Ir2P(110) (Fm-3m)/LaAlO3(10-14) (R-3c) interface, coincidence cell 2 by ML-r²SCAN+rVV10 with HSE06 band edges (remark: this method failed a lab check) -> n-SBH 1.98 eV
Sr(001)/α-cristobalite-structured SiO2(001) interface by ML-r²SCAN+rVV10 with HSE06 band edges -> n-SBH 2.12 eV
Pd9CuFe2Ti6 (space group Cmmm) by ML-r2SCAN -> free-carrier plasma frequency 3.11 eV
SiN2 (space group Pa-3), O on N's site by ML-HSE06 (remark: further charges may be stable) -> donor level (+/0) above Ev 1.70 eV
AgC6F5 (space group Cmcm), interstitial H by ML-DD-RSH-CAM (remark: further charges may be stable) -> donor level (+/0) above Ev 0.92 eV
MgCa3S4 (space group P4/mmm), Ca_Mg by ML-HSE06 (remark: further charges may be stable) -> acceptor level (0/−) above Ev 3.74 eV
Y2SeS2 (space group C2/c), (22-1) facet by ML-r²SCAN+rVV10 -> specific surface energy 0.69 J/m2
1L ZrS2 contacted by Td-WTe2 by ML-r²SCAN+rVV10 with HSE06 band edges (remark: this method failed a lab check) -> n-SBH 0.26 eV
Nb3Te(100) (Pm-3n) covered by FePd(001) (P4/mmm) by ML-r²SCAN+rVV10 (remark: this method failed a lab check) -> W_sep 3.84 J/m2
RhSc2As2 (space group P63/mmc) by ML-PBEsol -> intrinsic resistivity at 300 K 59 μΩ-cm
CrAgRb2F6 (space group Fm-3m) by ML-r²SCAN+U -> effective hole mass 5.7 m_0
PbNb4Ta (space group P-31m) by ML-r2SCAN -> formation energy 0.07 eV atom⁻¹